Estimated by a model fitted to DFT

formula, space group, system, method, result
wurtzite GaN, P63mc, Cd on Ga's site next to interstitial Cl, surrogate HSE06 hybrid DFT, complex binding energy (positive if bound) for Cd_Ga (q = -1) + Cl_i (q = +1) → (Cd_Ga–Cl_i) (q = 0) 0.85 eV
monoclinic hafnia, #14, Fe-Sc pair (Fe_Hf–Sc_Hf), ML-estimated HSE06 hybrid DFT, complex binding energy (positive if bound) for Fermi energy at the conduction band edge -0.36 eV
copper(I) oxide, #224, Be-Hf pair (Be_Cu–Hf_Cu), estimated HSE06 hybrid DFT, complex binding energy (positive if bound) for Be_Cu (q = +1) + Hf_Cu (q = +1) → (Be_Cu–Hf_Cu) (q = +2) -0.23 eV
diamond cubic silicon, #227, B-Pd pair (B_Si–Pd_Si), ML-HSE06 hybrid DFT, complex binding energy (positive if bound) for B_Si (q = -1) + Pd_Si (q = +2) → (B_Si–Pd_Si) (q = +1) 0.71 eV
carbon, #227, O-C pair (O_C–C_i), surrogate HSE06 hybrid DFT, complex binding energy (positive if bound) for O_C (q = +1) + C_i (q = +1) → (O_C–C_i) (q = +2) 3.81 eV
ceria (CeO2), Fm-3m, Mg on Ce's site next to Re on Ce's site, surrogate HSE06 hybrid DFT, complex binding energy (positive if bound) for Mg_Ce (q = -2) + Re_Ce (q = +3) → (Mg_Ce–Re_Ce) (q = +1) 1.17 eV
c-indium(III) oxide, -, Be-Co pair (Be_In–Co_i), ML-HSE06 hybrid DFT, complex binding energy (positive if bound) for Be_In (q = -1) + Co_i (q = +2) → (Be_In–Co_i) (q = +1) 1.83 eV
zircon-type hafnium orthosilicate, -, Mo-Nb pair (Mo_Si–Nb_Hf), ML-predicted HSE06 hybrid DFT, complex binding energy (positive if bound) for Mo_Si (q = -2) + Nb_Hf (q = -1) → (Mo_Si–Nb_Hf) (q = -3) 0.48 eV
periclase (magnesia), -, Se-Co pair (Se_O–Co_i), estimated HSE06 hybrid DFT, complex binding energy (positive if bound) for Se_O (q = 0) + Co_i (q = +1) → (Se_O–Co_i) (q = +1) 0.25 eV
wurtzite beryllia, #186, C-Li pair (C_Be–Li_Be), ML-HSE06 hybrid DFT, complex binding energy (positive if bound) for neutral pair from neutral constituents 4.83 eV
cubic gallium(III) arsenide, -, W-Na pair (W_Ga–Na_i), surrogate HSE06 hybrid DFT, complex binding energy (positive if bound) for W_Ga (q = +2) + Na_i (q = +1) → (W_Ga–Na_i) (q = +3) -0.53 eV
wurtzite aluminum nitride, #186, B-Nb pair (B_Al–Nb_Al), ML-estimated HSE06 hybrid DFT, complex binding energy (positive if bound) for B_Al (q = 0) + Nb_Al (q = 0) → (B_Al–Nb_Al) (q = 0) 0.41 eV
monoclinic ZrO2, P21/c, Ba on Zr's site next to La on Zr's site, ML-HSE06 hybrid DFT, complex binding energy (positive if bound) for Ba_Zr (q = 0) + La_Zr (q = 0) → (Ba_Zr–La_Zr) (q = 0) 0.63 eV
wurtzite zinc(II) oxide, #186, Cd-vacancy pair (Cd_Zn–V_Zn), ML-HSE06 hybrid DFT, complex binding energy (positive if bound) for Fermi energy at mid-gap 0.25 eV
α-aluminum oxide, #167, Ca-Li pair (Ca_Al–Li_Al), ML-estimated HSE06 hybrid DFT, complex binding energy (positive if bound) for Ca_Al (q = -1) + Li_Al (q = -2) → (Ca_Al–Li_Al) (q = -3) -0.82 eV
hexagonal La2O3, P-3m1, Re on La's site next to Zr on La's site, ML-estimated HSE06 hybrid DFT, complex binding energy (positive if bound) for Re_La (q = -2) + Zr_La (q = -1) → (Re_La–Zr_La) (q = -3) 0.64 eV
IGZO, #10, "Ga-Ge pair (Ga_Zn–Ge_Zn), alloy in an ordered configuration", surrogate HSE06 hybrid DFT, complex binding energy (positive if bound) for Fermi energy at the conduction band edge -0.71 eV
4H-silicon carbide, -, Mg-Cu pair (Mg_C–Cu_i), surrogate HSE06 hybrid DFT, complex binding energy (positive if bound) for Mg_C (q = -2) + Cu_i (q = +1) → (Mg_C–Cu_i) (q = -1) 1.82 eV
zincblende gallium(III) phosphide, #216, In-Zn pair (In_Ga–Zn_Ga), ML-estimated HSE06 hybrid DFT, complex binding energy (positive if bound) for In_Ga (q = 0) + Zn_Ga (q = -1) → (In_Ga–Zn_Ga) (q = -1) 0.01 eV
quartz (silicon dioxide), #154, Al-Si pair (Al_Si–Si_O), estimated HSE06 hybrid DFT, complex binding energy (positive if bound) for Al_Si (q = +1) + Si_O (q = +3) → (Al_Si–Si_O) (q = +4) 6.18 eV
beta-gallium(III) oxide, -, Mo-for-Ga substitution next to an interstitial vanadium atom, ML-estimated HSE06 hybrid DFT, complex binding energy (positive if bound) for Mo_Ga (q = 0) + vanadium_i (q = +2) → (Mo_Ga–vanadium_i) (q = +2) 0.3 eV
HZO, #7, "W-vacancy pair (W_Hf–V_Zr), alloy in an ordered configuration", estimated HSE06 hybrid DFT, complex binding energy (positive if bound) for W_Hf (q = +1) + V_Zr (q = -4) → (W_Hf–V_Zr) (q = -3) 1.11 eV
CaF2, Fm-3m, Ta on Ca's site next to interstitial H, ML-HSE06 hybrid DFT, complex binding energy (positive if bound) for Fermi energy at mid-gap 0.66 eV
c-BN, -, Cu on B's site next to Si on B's site, ML-predicted HSE06 hybrid DFT, complex binding energy (positive if bound) for Cu_B (q = -2) + Si_B (q = +1) → (Cu_B–Si_B) (q = -1) 1.51 eV
diamond-cubic germanium, -, N-W pair (N_Ge–W_Ge), estimated HSE06 hybrid DFT, complex binding energy (positive if bound) for Fermi energy at the conduction band edge 1.49 eV
rutile germania, -, S-Ni pair (S_O–Ni_i), estimated HSE06 hybrid DFT, complex binding energy (positive if bound) for neutral pair from neutral constituents 0.38 eV
zinc-blende ZnS, F-43m, Cl on S's site next to I on S's site, ML-estimated HSE06 hybrid DFT, complex binding energy (positive if bound) for neutral pair from neutral constituents 0.76 eV
rhombohedral LAO, #167, Sn-H pair (Sn_Al–H_i), ML-predicted HSE06 hybrid DFT, complex binding energy (positive if bound) for neutral pair from neutral constituents 2.3 eV